About these data: all values are estimated by a machine-learned model of the named method and are neither calculated nor measured. Some random noise has been added.

With the ML-predicted HSE06 functional, the defect binding energy (pair and separate parts all uncharged, positive means bound) for Re substituting for Hf and Li at a site normally held by Hf on neighbouring sites in Hf0.5Zr0.5O2 in hafnia's polar orthorhombic form, with Hf and Zr in alternate (001) planes works out to 2.6 eV.
The ML-predicted HSE06 result for the pair binding strength (energy by which the neutral pair lies below its separate neutral constituents) of an interstitial Nb atom as a nearest neighbour of the Ru interstitial in ZrSiO4 (I41/amd) is 0.9 eV.
The value we adopt for the ML-predicted HSE06 vacancy-dopant cluster binding energy (amount by which the neutral cluster lies below all its isolated neutral parts) of the dopant-decorated vacancy Zn3V in silicon is about 5.23 eV.
For C40-type TaSi2(11-21) coated with Pb(001), with F at 0.60 monolayer coverage at the boundary (remark: this method has passed no lab check, and failed one on pairs that react), the work of separation after relaxation at the ML-predicted r2SCAN+rVV10 level of theory is 1.0 J/m².
According to ML-predicted HSE06, the defect binding energy (pair and separate parts all uncharged, positive means bound) for a pair of adjacent defects in bulk 2H-WSe2 comprising a single Bi atom replacing Se and interstitial Hf equals about 1.17 eV.
Method: ML-predicted r2SCAN; property: segregation energy (dopant energy at the best interface site minus that inside the semiconductor); structure: the V3Pt/Ge(111) heterointerface hosting one Te atom in place of a host Ge atom (remark: an idealized interface); value: about -2.0 eV.
For a system consisting of the nearest-neighbour configuration of Ni at an interstitial site and substitutional Zn in germanium, the ML-predicted HSE06 defect-pair binding energy (all species neutral, positive for attraction) is 1.53 eV.
The predicted pair binding energy (energy of the isolated neutral defects minus that of the neutral pair) for H at a site normally held by O with a vacancy on the O sublattice as its nearest neighbour in LaAlO3 (R-3c), using ML-predicted HSE06, is 2.4 eV.
The binding energy (neutral pair relative to its separate neutral parts, positive if bound) obtained with ML-predicted HSE06 for the 1NN complex of interstitial Ag with the F-on-O substitution in LaAlO3 is 0.1 eV.
